Properties predicted by machine learning for materials that may not exist.

Calculations on a Ru2Si contact on GaP (100) with ML-r²SCAN yield an interface energy of 0.81 J/m². With ML-r2SCAN+U, we obtain for rhombohedral CaNi3(CO3)4 [R32, No. 155] a mean electron mass of 8.3 electron masses. Calculations on the HgxZn1−xS (x = 0.5)–Ge heterointerface on a (001) GaAs substrate with ML-HSE06 + spin-orbit coupling (remark: this method failed a lab check) yield a hole barrier from the first layer into the second of -1.43 eV. With ML-HSE06, we obtain for Sr2PbMnBr8 [P2/m] an estimated band gap of 4.29 eV.